Estimated by a model fitted to DFT

YSi2(10-10) (P6/mmm) on top of Sr2Ru3O10(10-1) (C2/m) | ML-r2SCAN+rVV10 | work of interfacial separation 4.2 J/m2
TiRe(111) (Pm-3m) on top of NdTe(100) (Fm-3m) | ML-r2SCAN+rVV10 | work of interfacial separation 2.5 J/m2
HfO2(100) (P42/nmc) on top of BaO2(001) (I4/mmm) | ML-r2SCAN+rVV10 | work of interfacial separation 0.8 J/m2
Ni3Sn4(001) (C2/m) on top of GaSe(0001) (P63/mmc) | ML-r2SCAN+rVV10 (remark: this method failed a lab check: work of separation) | work of interfacial separation 0.4 J/m2
CuGaS2(101) (I-42d) on top of BaGeF6(11-20) (R-3m) | ML-r2SCAN+rVV10 | work of interfacial separation 0.2 J/m2
Zr(0001) on HfN(001) (rock salt structure) | ML-r2SCAN+rVV10 (remark: this method has passed no lab check, and failed one on pairs that react) | work of separation (WoS) 3.4 J/m2
Cu6Sn5(100) (C2/c) on top of Sr4P2O(001) (I4/mmm) | ML-r2SCAN+rVV10 (remark: this method failed a lab check: work of separation) | work of interfacial separation 1.2 J/m2
I-42d AgAlSe2(110) on P-3m1 Nd2O3(0001) | ML-r2SCAN+rVV10 | work of interfacial separation 0.8 J/m2
CaTi2O4(021) (Cmcm) on top of TaAs(103) (I41md) | ML-r2SCAN+rVV10 | work of interfacial separation 2.4 J/m2
AuSn(0001) (P63/mmc) on top of Sr3As4(010) (Fdd2) | ML-r2SCAN+rVV10 (remark: this method failed a lab check: work of separation) | work of interfacial separation 1.3 J/m2
RuAl(110)/PdCoO2(01−12) interface | ML-r2SCAN+rVV10 (remark: this method has passed no lab check, and failed one on pairs that react) | work of separation (WoS) 2.8 J/m2
Fm-3m MgSe(100) on Fm-3m KCl(100) | ML-r2SCAN+rVV10 | work of interfacial separation 0.3 J/m2